Rough figures, taken from calculations and perturbed at random

1. monoclinic HfO2 in P21/c, In on Hf's site next to Ti on Hf's site: approximate HSE (-1/-2) thermodynamic transition level above the valence band edge 4.15 eV